Crystal & Theory & VBO (AlAs − InS) [eV] \\
\hline
F-43m AlAs(110) on Pnnm InS(010), fit 2 & ML-r²SCAN+rVV10 with HSE06 band edges & 0.1 \\